Learned estimates of DFT results.

With ML-r²SCAN, we obtain for orthorhombic Pb6Ge5OS15 (C2221) an estimated gap slope with log volume of 1.6 eV.
With ML-r²SCAN, we obtain for monoclinic Cu2TiO3 (C2/c) an estimated gap slope with log volume of 0.6 eV.
Calculations on ZnCoGaTeS3 (C2/m) with ML-r2SCAN+rVV10 yield an estimated gap slope with log volume of 1.1 eV.
Calculations on monoclinic Ba2CaAl2P4 (C2/m) with ML-r²SCAN yield an estimated gap slope with log volume of 2.1 eV.
With ML-r²SCAN, we obtain for monoclinic NaReO3S (P21/c) an estimated gap slope with log volume of 1.1 eV.
With ML-r²SCAN, we obtain for orthorhombic Er2B2O5Cl2 (Pbam) (remark: 4f levels left out) an estimated gap slope with log volume of 0.4 eV.
With ML-r2SCAN+U, we obtain for monoclinic Ag2LiFe2(PO4)3 (C2/c) an estimated gap slope with log volume of -0.7 eV.
Calculations on hexagonal BaCdOSe (P63mc) with ML-r²SCAN yield an estimated gap slope with log volume of -2.7 eV.
With ML-r2SCAN+rVV10, we obtain for triclinic MgBi2Se2S2 (P1) an estimated gap slope with log volume of 2.5 eV.
Calculations on monoclinic CaAu(SeO3)2 (C2/c) with ML-r²SCAN yield an estimated gap slope with log volume of -0.1 eV.
With ML-r²SCAN, we obtain for monoclinic Ag2Ga2SeS3 (C2) an estimated gap slope with log volume of -3.2 eV.
With ML-r2SCAN+U, we obtain for Mg3Al4Cr2O12 (C2/m) an estimated gap slope with log volume of -2.3 eV.
With ML-r2SCAN+rVV10, we obtain for triclinic C14F18O10Te2 (P-1) an estimated gap slope with log volume of 0.8 eV.
Calculations on triclinic Ba3Ti3Nb2VO15 (P1) with ML-r2SCAN+U yield an estimated gap slope with log volume of 3.3 eV.
Calculations on cubic Ba2LaAuO6 (Fm-3m) with ML-r²SCAN yield an estimated gap slope with log volume of -4.3 eV.
Calculations on triclinic Ra2Se7O18 (P-1) with ML-r²SCAN yield an estimated gap slope with log volume of 0.5 eV.
Calculations on Sr2YTaO6 (P-43m) with ML-r²SCAN yield an estimated gap slope with log volume of -2.7 eV.
Calculations on monoclinic Sc(NO3)3 (P21/c) with ML-r2SCAN+rVV10 yield an estimated gap slope with log volume of -0.1 eV.
Calculations on KLi2GaAg2O4 (P21/c) with ML-r²SCAN yield an estimated gap slope with log volume of -1.3 eV.
With ML-r²SCAN, we obtain for triclinic Cu2GaAlSe2S2 (P1) an estimated gap slope with log volume of -5.4 eV.
With ML-r²SCAN, we obtain for monoclinic SrCoN3 (C2/m) an estimated gap slope with log volume of 1.1 eV.
With ML-r2SCAN+U, we obtain for Eu3V2Co3SiO18 (P1) an estimated gap slope with log volume of -0.6 eV.
With ML-r²SCAN, we obtain for trigonal Sr10Ta8Nb4Ni5O45 (P-3m1) an estimated gap slope with log volume of 2.0 eV.
With ML-r2SCAN+rVV10, we obtain for cubic Ga3Bi5S12 (Ia-3d) an estimated gap slope with log volume of 0.0 eV.
With ML-r2SCAN+rVV10, we obtain for trigonal Cs2AlPRhO5F5 (P-3m1) an estimated gap slope with log volume of -1.1 eV.
Calculations on orthorhombic CaCdTe2 (Pna21) with ML-r²SCAN yield an estimated gap slope with log volume of -1.7 eV.
With ML-r²SCAN, we obtain for Na5Ho4Ge4O16F (I-4) (remark: 4f levels left out) an estimated gap slope with log volume of -5.5 eV.
With ML-r2SCAN+rVV10, we obtain for BaAl4Se7 (Pc) an estimated gap slope with log volume of 1.8 eV.
With ML-r²SCAN, we obtain for Ge3TeAs2P4O24 (R3) an estimated gap slope with log volume of -6.5 eV.
With ML-r2SCAN+rVV10, we obtain for triclinic GeBSe3 (P1) an estimated gap slope with log volume of 2.8 eV.
With ML-r²SCAN, we obtain for triclinic Ba3AsOF9 (P-1) an estimated gap slope with log volume of -0.8 eV.
Calculations on MgPdTeO6 (P-31c) with ML-r²SCAN yield an estimated gap slope with log volume of -1.0 eV.